Calculated results with some random noise added

crystal & system & theory & remark & transition level above valence band (-1/-3) [eV] \\
\hline
sapphire (Al$_{2}$O$_{3}$) & nearest-neighbor La$_\text{Al}$–Ge$_\text{Al}$ pair & approximate DFT-HSE06 & some electrons of Ge_Al–La_Al(-3) may be the host's own & 7.48 \\